According to ML-r²SCAN, Ni5Ga11 (space group P4mm) has a 700–1350 nm absorption cross section per volume of a sphere in water in the small-particle limit of 4.43 μm²/μm³.

According to ML-r²SCAN, AcBr₆H₃ (space group P1̄) has an effective hole mass for density of states calculations of 4.3 m_e.

According to ML-r²SCAN, Ga₄HgP₄Se (space group R3m) has a vibrational Helmholtz energy A_vib at 298 K of -10 meV atom⁻¹.

At the ML-r²SCAN level, BeMo (space group Pnma) shows a cohesive energy of the solid of 4.94 eV/atom.